Surrogate-model predictions for possibly hypothetical materials (not first-principles results)

Crystal, Space group, Case, Theory, Remark, Result
InSb (110)/CaMg2N2 (0001) interface, -, -, ML-r2SCAN+rVV10, this method failed a lab check, separation work 0.53 J/m2
N2ScZr2, "R-3m, #166", "diffusion of interstitial N, path: the easiest", ML-r2SCAN on a learned potential's paths, -, diffusion energy barrier 1.90 eV
N6Si2Sr5, "P2_12_12_1, #19", at a temperature of 300 K, ML-r²SCAN, -, isotope-pure lattice thermal conductivity (LTC) 1.69 W m-1 K-1
BaGa2O8Si2, "C2/c, #15", Mg_Ga defect, ML-r2SCAN with HSE06 band edges, further charges may be stable, (1+/0) defect level above the top of the valence band 0.87 eV
amorphous SiO2/HfO2 with an oxide layer of 50% Ce and 50% Dy, -, -, ML-r²SCAN, a learned potential made the glass; this method failed a lab check; the HfO2 is largely crystalline, threshold voltage shift -0.445 V
MoNaO4Rb, "Pnma, #62", -, ML-r²SCAN, -, ε(0) 6.31
Al12Ir4MnSi7Y12, "Imm2, #44", -, ML-r²SCAN, -, estimated Eg 0.00 eV
AcCl16Co8O16Sc7, "Pmm2, #25", -, ML-r2SCAN+U+rVV10, -, hole effective mass 2.79 m_e
Sr2CuF6, I4/mmm, -, ML-r2SCAN and HSE06, -, ε(0) 11.4
Hf6ScTa, "Amm2, #38", -, ML-r²SCAN, -, ħω_p 3.12 eV
Ta3Re on amorphous HfO2, -, -, ML-r²SCAN, a learned potential made the glass; this method failed a lab check, "Φm,eff 3.76 eV"
(210)-oriented CdN2Si surface, "Pna2_1, #33", -, ML-r²SCAN, -, surface energy 1.84 J/m2
Ti (0001)/SrP (10-10) interface, -, -, ML-r2SCAN+rVV10, this method failed a lab check, separation work 2.48 J/m2
ScMn3Si2, C2, -, ML-LDA, -, formation energy per atom -0.48 eV per atom
(011)-oriented lithium calcium silicate surface, "Pmn2_1, #31", -, ML-r2SCAN+rVV10, -, surface energy 1.01 J/m2
(110)-oriented cubic antiperovskite Ca3NP surface, -, -, ML-r2SCAN+rVV10, -, valence band maximum below the vacuum level 1.96 eV
BiCl6KSr, "P-31c, #163", -, ML-r2SCAN+rVV10, without LO-TO splitting, maximum zone-center phonon frequency (no LO-TO splitting) 256 cm-1
Sr3Pt3Si, Pmmn, (101) surface, ML-r²SCAN, -, WF 2.41 eV
VP (10-10)/TiO2 (110) [P4_2/mnm] interface, -, -, ML-r2SCAN+rVV10, this method failed a lab check, separation work 0.77 J/m2
β-AlGaO3–β-Ga0.5Al1.5O3 heterointerface (substrate: β-Al0.25Ga1.75O3(001)), -, -, an ML model of a dielectric-dependent hybrid + spin-orbit coupling, this method failed a lab check, barrier height for holes going from β-AlGaO3 to β-Al1.5Ga0.5O3 0.17 eV
HfSrZn4, "Cmcm, #63", -, ML-r²SCAN, -, electrical resistivity at 300 K 58 μΩ cm
AlLiNiO4, "P4_122, #91", Ca_Ni defect, "an ML model of the study of a defect (r2SCAN, against HSE06's band edges)", further charges may be stable, "defect formation energy (DFE) with EF at the center of the band gap, under defect-favoring growth conditions 5.13 eV"
FeGd3O6, "Pnma, #62", Na_i defect, "an ML model of the study of a defect (r2SCAN, against HSE06's band edges)", further charges may be stable, "defect formation energy (DFE) with EF at the center of the band gap, under defect-favoring growth conditions 1.40 eV"
(310)-oriented Ga2Sr3 surface, "P4/mbm, #127", -, "ML-BEEF-vdW, on RPBE's structures", -, E_ads of CO (BEEF-vdW) -1.20 eV